Estimated by a model fitted to DFT

crystal & method & remark & W$_{sep}$ [J m-2] \\
\hline
P6$_3$/mmc La(0001) on a P2$_1$/m Ir$_4$Si$_5$(100) substrate & ML-estimated r2SCAN+rVV10 & - & 3.71 \\
Fm-3m YH2(111) on P6/mmm BaAg5(10-10) & ML-estimated r2SCAN+rVV10 & - & 1.29 \\
Pbca HfO$_2$(010) on an I4/mmm Bi$_2$O$_2$Se(103) substrate & ML-estimated r2SCAN+rVV10 & - & 1.43 \\
P-3m1 Tm2O2S(0001) on F-43m SiC(111)A & ML-estimated r2SCAN+rVV10 & - & 3.15 \\
Pbcn W$_2$C(111) on a Pmn2$_1$ Ag$_3$AsS$_4$(010) substrate & ML-estimated r2SCAN+rVV10 & this method failed a lab check: work of separation & 2.56 \\
Cmcm ZrSi(111) on a P4$_2$/mnm MgF$_2$(100) substrate & ML-estimated r2SCAN+rVV10 & this method failed a lab check: work of separation & 0.58 \\
Im$\bar{3}$m Ra(110) on an I4$_1$/amd Sn(110) substrate & ML-estimated r2SCAN+rVV10 & - & 1.55 \\
P4/mbm Nb$_3$B$_2$(111) on a P6/mmm TiB$_2$(0001) substrate & ML-estimated r2SCAN+rVV10 & - & 5.35 \\